Predictions of a model fitted to DFT (not simulated directly)

Task: estimate the ML model of the study of adsorption in HSE06 (starting from r2SCAN's structures) result for the (-212) surface of La4Y10MgO22 (space group P-1).
Answer: adsorption energy of H by HSE06 0.38 eV

Task: estimate the ML-RPBE result for the (100) surface of calcium gadolinium hafnium oxide Ca$_{2}$Gd$_{2}$Hf$_{2}$O$_{9}$ (space group Pbcn, orthorhombic).
Answer: adsorption energy of CO by RPBE -0.43 eV

Task: estimate the ML-DFT (r2SCAN) result for the (112) surface of iron nickel copper germanide FeNiCuGe$_{2}$ (space group Pmma, orthorhombic).
Answer: adsorption energy of H by r2SCAN -0.57 eV

Task: estimate the ML model of the study of adsorption in HSE06 (starting from r2SCAN's structures) result for the (131) surface of RuZn5 (space group Cmmm).
Answer: adsorption energy of S by HSE06 -1.25 eV

Task: estimate the ML-DFT (r2SCAN) result for the (130) surface of SrCa2Ni2Rh3Au3 (space group Cmmm).
Answer: adsorption energy of F by r2SCAN -2.02 eV

Task: estimate the ML-RPBE result for the (100) surface of PrB2C2 (space group P4/mbm).
Answer: adsorption energy of H by RPBE -0.72 eV

Q: What does ML-RPBE give for the (100) surface of barium platinum gallium germanide Ba$_{2}$Pt$_{4}$Ga$_{3}$Ge (space group P$\bar{4}$m2, tetragonal)?
A: The adsorption energy of N by RPBE is 0.46 eV.

Q: What does ML-RPBE give for the (0001) surface of MoRh$_{7}$ intermetallic (space group P$\bar{6}$m2, hexagonal)?
A: The adsorption energy of O by RPBE is -0.06 eV.

Q: What does ML-RPBE give for the (100) surface of copper zinc sulfide Cu$_{2}$ZnS$_{3}$ (space group Imm2, orthorhombic)?
A: The adsorption energy of CO by RPBE is -0.39 eV.

Task: estimate the ML model of the study of adsorption in HSE06 (starting from r2SCAN's structures) result for the (0001) surface of titanium palladium aluminum germanide Ti$_{3}$Pd$_{4}$AlGe$_{4}$ (space group R3m, rhombohedral).
Answer: adsorption energy of COOH by HSE06 -1.06 eV

Task: estimate the ML-RPBE result for the (112) surface of Fe$_{2}$In$_{4}$TiYZn$_{2}$ (space group I4/mmm, tetragonal).
Answer: adsorption energy of CO by RPBE -1.54 eV

Q: What does ML-RPBE give for the (101) surface of Ge$_{2}$SiTa$_{5}$ (space group I4/mcm, tetragonal)?
A: The adsorption energy of H by RPBE is -1.00 eV.

Q: What does ML-DFT (r2SCAN) give for the (101) surface of barium palladium oxide BaPdO$_{3}$ (space group Imma, orthorhombic)?
A: The adsorption energy of NH3 by r2SCAN is -1.22 eV.

Q: What does an ML model of the study of adsorption in HSE06+D4 (starting from r2SCAN's structures) give for the (112) surface of manganese titanium oxide Mn$_{5}$Ti$_{3}$O$_{16}$ (space group Cm, monoclinic)?
A: The adsorption energy of OH by HSE06+D4 is 0.91 eV.

Task: estimate the ML-DFT (r2SCAN) result for the (210) surface of AsPdS (space group P2$_{1}$3, cubic).
Answer: adsorption energy of CO by r2SCAN -0.72 eV

Q: What does ML-RPBE give for the (10$\bar{1}$7) surface of C$_{3}$H$_{9}$AlO$_{9}$ (space group R$\bar{3}$, rhombohedral)?
A: The adsorption energy of OH by RPBE is 1.56 eV.

Task: estimate the ML-DFT (r2SCAN) result for the (100) surface of yttrium gallium silicide Y$_{4}$Ga$_{3}$Si (space group Pmm2, orthorhombic).
Answer: adsorption energy of OH by r2SCAN -2.24 eV

Task: estimate the ML model of the study of adsorption in HSE06 (starting from r2SCAN's structures) result for the (001) surface of molybdenum aluminum germanide MoAlGe$_{2}$ (space group P4$_{2}$/mnm, tetragonal).
Answer: adsorption energy of H by HSE06 -0.38 eV

Q: What does an ML model of the study of adsorption in HSE06+D4 (starting from r2SCAN's structures) give for the (110) surface of ZrTi$_{2}$Ru$_{3}$ intermetallic (space group P4/mmm, tetragonal)?
A: The adsorption energy of F by HSE06+D4 is -2.32 eV.

Task: estimate the ML model of the study of adsorption in HSE06 (starting from r2SCAN's structures) result for the (100) surface of C$_{2}$In$_{7}$STe$_{4}$Zr$_{4}$ (space group P$\bar{4}$m2, tetragonal).
Answer: adsorption energy of H by HSE06 -0.34 eV

Task: estimate the ML model of the study of adsorption in HSE06 (starting from r2SCAN+rVV10's structures) result for the (11$\bar{4}$) surface of Fr$_{3}$GeS$_{3}$ (space group C2/m, monoclinic).
Answer: adsorption energy of CO by HSE06 -0.19 eV

Q: What does ML-RPBE give for the (001) surface of yttrium selenide Y$_{5}$Se$_{7}$ (space group C2/m, monoclinic)?
A: The adsorption energy of N by RPBE is -0.05 eV.

Q: What does ML-DFT (r2SCAN) give for the (100) surface of sodium chromium arsenide Na$_{3}$Cr$_{15}$As$_{19}$ (space group P2$_{1}$/m, monoclinic)?
A: The adsorption energy of S by r2SCAN is -1.09 eV.

Task: estimate the ML model of the study of adsorption in HSE06 (starting from r2SCAN+rVV10's structures) result for the (0001) surface of ZnMg$_{2}$Pd$_{3}$ intermetallic (space group P6$_{3}$/mmc, hexagonal).
Answer: adsorption energy of S by HSE06 -1.30 eV

Q: What does an ML model of the study of adsorption in HSE06 (starting from r2SCAN's structures) give for the (100) surface of MgPd$_{2}$Sn$_{3}$ intermetallic (space group Fd$\bar{3}$m, cubic)?
A: The adsorption energy of CH3 by HSE06 is 0.74 eV.

Q: What does ML-RPBE give for the (001) surface of TiPd$_{3}$ intermetallic (space group Cmcm, orthorhombic)?
A: The adsorption energy of O by RPBE is -0.52 eV.

Task: estimate the ML-DFT (r2SCAN) result for the (111) surface of VCrCoPt intermetallic (space group Pmmm, orthorhombic).
Answer: adsorption energy of H2O by r2SCAN -0.82 eV

Task: estimate the ML model of the study of adsorption in HSE06 (starting from r2SCAN's structures) result for the (110) surface of magnesium tantalum oxide MgTa$_{2}$O$_{6}$ (space group C2/c, monoclinic).
Answer: adsorption energy of OH by HSE06 2.13 eV

Q: What does ML-RPBE give for the (11$\bar{2}$0) surface of MgZn$_{5}$Ag$_{5}$Pd$_{11}$ intermetallic (space group R$\bar{3}$, rhombohedral)?
A: The adsorption energy of CO by RPBE is -1.19 eV.

Q: What does an ML model of the study of adsorption in HSE06+D4 (starting from r2SCAN's structures) give for the (100) surface of O$_{4}$ReSi (space group Cmmm, orthorhombic)?
A: The adsorption energy of OH by HSE06+D4 is -0.28 eV.

Task: estimate the ML model of the study of adsorption in HSE06+D4 (starting from r2SCAN's structures) result for the (201) surface of Ho$_{2}$Au$_{2}$In intermetallic (space group P4/mbm, tetragonal).
Answer: adsorption energy of H by HSE06+D4 -0.66 eV

Task: estimate the ML model of the study of adsorption in HSE06+D4 (starting from r2SCAN's structures) result for the (001) surface of cobalt titanium oxide Co$_{2}$Ti$_{3}$O$_{8}$ (space group C2/m, monoclinic).
Answer: adsorption energy of F by HSE06+D4 0.79 eV